Estimates, from a fitted model

Columns: ML-estimated Debye temperature Θ_D [kelvin]; ML-estimated atomic volume [Å³]
Tm2NiGa4Ge2: 277 18.02
Ni0.56Au0.44: 256 13.60
Gd0.02Eu0.98Ir2Si2: 268 16.95
Al0.95B0.06Co0.495Ni0.495: 539 11.83
TiB1.96Si0.01: 1219 8.58
Fe0.85Ni0.15 [Fm-3m]: 425 11.92
LaCu1.175Mn0.075As2: 275 20.4
Cs5HfCl9: 144 36.1